compound, symmetry, method, elastic tensor component C11 [GPa]
Mg3Pd4Ir, Pmmm, ML-r2SCAN, 181
YMg2Al6, P6/mmm, ML-r2SCAN, 130
Mg4ScAg, R3m, ML-r2SCAN, 92
Sc4Ni2Pd, R-3m, ML-r2SCAN, 143
La3Ti2Cr2N7, Pm, ML-r2SCAN, 272
SrNi2P2, I4/mmm, ML-r2SCAN, 187
CePdAu2, Pmmn, ML-r2SCAN, 160
MnIrP2, Pmc21, ML-r2SCAN, 265
Cr6BiSe9, P1, ML-r2SCAN, 95
Ba5As2O2, P4/mmm, ML-r2SCAN and HSE06, 72
ScAg3, P63/mmc, ML-r2SCAN, 150
Hf12Sc3FeO24, P21/m, ML-r2SCAN, 316
Ta5Ge2Sb2Ir4, P-31c, ML-r2SCAN, 300
Mg4Ge2N, I41/amd, ML-r2SCAN, 151
Cu4SiB3Mo3W6, P63/mmc, ML-r2SCAN, 492
Y3Mg3RhGa2, P-62m, ML-r2SCAN, 107
La3Pd2Si2C3, I4/mmm, ML-r2SCAN, 179
LuAg6SbO6, R-3c, ML-r2SCAN, 151
Sn3Ni3As2P, P-62m, ML-r2SCAN, 158
Ti8CoNi3, P4/mmm, ML-r2SCAN, 247
Ir4Ga3, P6/mmm, ML-r2SCAN, 395
Ca9Mg3Sc8TlZn3, Amm2, ML-r2SCAN, 62
K5LaMo4O16, I41/a, ML-r2SCAN, 59
Cs2TiO3, Cmcm, ML-r2SCAN, 64